Values estimated by a neural network for real and hypothetical materials (not first-principles results)

With ML-DFT-r2SCAN, we obtain for beta-BaB2O4 a formation energy of -2.9 eV atom⁻¹.
With ML-DFT-r2SCAN, we obtain for Cs2Te (Fm-3m) an incompressibility of 11 GPa.